Estimates for ideal, clean interfaces

Q: What does estimated r2SCAN+rVV10 give for the MgAu(111)/MnO2(101) interface (remark: this method failed a lab check: work of separation)?
A: The work of separation is 2.6 J/m².

Q: What does estimated r2SCAN+rVV10 give for HfSiO4(100) with a Zr(0001) overlayer (remark: this method failed a lab check: a work of adhesion's change between two substrates)?
A: The work of separation is 1.7 J/m².